Estimated by a model fitted to DFT

formula, symmetry, system, method, remark, result
monoclinic hafnium oxide, -, Sn–C defect pair (SnHf–CHf), estimated hybrid DFT (HSE06), -, E_b for neutral pair from neutral constituents (isolated defects minus complex) 0.41 eV
molybdenite (molybdenum disulfide), P63/mmc, Cr–Ta defect pair (Cr_i–Ta_Mo), estimated hybrid DFT (HSE06), -, E_b for neutral pair from neutral constituents (isolated defects minus complex) 1.89 eV
hexagonal gallium nitride, -, Y–C defect pair (YGa–CGa), ML-predicted hybrid DFT (HSE06), -, E_b for Fermi energy at the valence band edge (isolated defects minus complex) 0.79 eV
zinc-blende gallium phosphide, F-43m, Cl–Al defect pair (ClP–AlGa), ML-hybrid DFT (HSE06), shallow levels aren't counted, (+1/+2) CTL above the VBM 1.35 eV
ZB gallium arsenide, -, Zr–O defect pair (ZrGa–OAs), ML-predicted hybrid DFT (HSE06), shallow levels aren't counted, (0/+2) CTL above the VBM 0.44 eV
tetragonal zirconia, -, "S diffusing interstitially, doubly negative", ML-DFT (r2SCAN), -, migration barrier 1.27 eV
ordered zinc-blende SiGe, -, "I diffusing interstitially, singly negative", estimated DFT (r2SCAN), -, migration barrier 1.42 eV
β-silicon nitride, P63/m, Na–Hf defect pair (Na_i–Hf_Si), surrogate hybrid DFT (HSE06), shallow levels aren't counted, (-2/-1) CTL below the CBM 0.22 eV
rhombohedral lanthanum aluminate, -, vacancy–Nb defect pair (VLa–NbAl), ML-estimated hybrid DFT (HSE06), -, E_b for Nb_Al^+2 + V_La^-1 → (Nb_Al-V_La)^+1 (isolated defects minus complex) 0.74 eV
garnet YAG, -, "Cr diffusing interstitially, doubly positive", estimated DFT (r2SCAN), -, migration barrier 0.83 eV
zinc-blende CdTe, F-43m, Ge on Cd's site next to interstitial Cu, estimated hybrid DFT (HSE06), -, E_b for neutral pair from neutral constituents (isolated defects minus complex) 0.35 eV
alpha-quartz GeO2, P3121, P on Ge's site next to S on O's site, surrogate hybrid DFT (HSE06), -, E_b for P_Ge^+1 + S_O^+2 → (P_Ge-S_O)^+3 (isolated defects minus complex) -1.42 eV